Cu2InAlSe2O2 (P1); ML-r²SCAN with spin–orbit coupling; valence-band spin splitting 3.84 meV
Ra₂SeS (R3̄m); ML-r²SCAN with spin–orbit coupling; valence-band spin splitting 0.00 meV
Ba₂SeO₅ (C2/c); ML-r²SCAN with spin–orbit coupling; valence-band spin splitting 0.00 meV
magnesium indium sulfide (Mg₅In₂S₈) (Imm2); ML-r²SCAN with spin–orbit coupling; valence-band spin splitting 0.04 meV
C₂₄H₁₂B₂N₄S₄ (P1̄); ML-r²SCAN with spin–orbit coupling; valence-band spin splitting 0.00 meV
K₂SrCdBiSb (Pmc2₁); ML-r²SCAN with spin–orbit coupling; valence-band spin splitting 41.34 meV
Sn₂P₂Te₆ (Pc); ML-r²SCAN with spin–orbit coupling; valence-band spin splitting 63.12 meV
cesium rubidium thallium bromide (Cs₂Rb₃TlBr₆) (C2/m); ML-r²SCAN with spin–orbit coupling; valence-band spin splitting 0.00 meV
RbTlAs2O6 (C2/m); ML-r²SCAN with spin–orbit coupling; valence-band spin splitting 0.00 meV
Na6MgS4 (P42/nmc); ML-r²SCAN with spin–orbit coupling; valence-band spin splitting 0.00 meV
Ba2Cu2US5 (R3); ML-r²SCAN with spin–orbit coupling; valence-band spin splitting 2.63 meV
Ca₄AlBi₃B₄O₁₆ (P4/m); ML-r²SCAN with spin–orbit coupling; valence-band spin splitting 0.00 meV
C₈H₁₁N₄LiO₈ (P1̄); ML-r²SCAN with spin–orbit coupling; valence-band spin splitting 0.00 meV
Hf2RuZnBi2 (I-42d); ML-r²SCAN with spin–orbit coupling; valence-band spin splitting 16.37 meV
cesium rubidium phosphide (Cs₂RbP) (P2₁/c); ML-r²SCAN with spin–orbit coupling; valence-band spin splitting 0.00 meV
C₁₂H₁₆S₂ (Pc); ML-r²SCAN with spin–orbit coupling; valence-band spin splitting 0.02 meV
potassium strontium uranium oxide (K₄SrU₃O₁₂) (Im3̄m); ML-r²SCAN with spin–orbit coupling; valence-band spin splitting 0.00 meV
sodium strontium vanadium oxide (Na₄SrV₆O₁₈) (R3c); ML-r²SCAN with spin–orbit coupling; valence-band spin splitting 0.01 meV
Li₂CaGeSe₄ (I4̄2m); ML-r²SCAN with spin–orbit coupling; valence-band spin splitting 0.27 meV
sodium platinum selenide (Na₂PtSe₂) (Cmc2₁); ML-r²SCAN with spin–orbit coupling; valence-band spin splitting 8.09 meV
Sn10H8ClN3O2 (P-1); ML-r²SCAN with spin–orbit coupling; valence-band spin splitting 0.00 meV
rubidium aluminum arsenide (Rb₃Al₂As₃) (Cmcm); ML-r²SCAN with spin–orbit coupling; valence-band spin splitting 0.00 meV
BaSr3Be8W4N16 (P31c); ML-r²SCAN with spin–orbit coupling; valence-band spin splitting 0.07 meV
Sr₃PF₃ (Pm3̄m); ML-r²SCAN with spin–orbit coupling; valence-band spin splitting 0.00 meV